# A fitted model's guesses for real and hypothetical materials (not first-principles results)

compound	method	free energy of segregation to grain boundaries [eV]
Au with Ba in solid solution (600 K)	ML-r2SCAN	-1.63
Ni with Sr in solid solution (600 K)	ML-r2SCAN	-2.19
Ti with P in solid solution (650 K)	ML-r2SCAN	-0.67
Mo with Cl in solid solution (600 K)	ML-r2SCAN	-2.25
Nb in Al at 800 K	ML-r2SCAN	-0.36
Ru with Hf in solid solution (750 K)	ML-r2SCAN	-0.46
Cu with Rh in solid solution (800 K)	ML-r2SCAN	-0.13
Ta with V in solid solution (650 K)	ML-r2SCAN	-0.35